Surrogate-model predictions

The first-neighbour pair formed by the Sr-on-In substitution and one N atom in an interstitial position in bixbyite In2O3 was studied in ML-HSE06, where its binding energy (positive if they attract) (Sr_In(0) + N_i(+2) → Sr_In–N_i(+2)) equals 1.43 eV.
Within surrogate HSE06, a nearest-neighbor pair of W substituting for Zr and a P atom occupying a Hf site in Hf0.5Zr0.5O2 in hafnia's polar orthorhombic form, with Hf and Zr in alternate (001) planes is found to have a complex binding energy, P_Hf(-1) + W_Zr(-1) → P_Hf–W_Zr(-2) of 0.33 eV.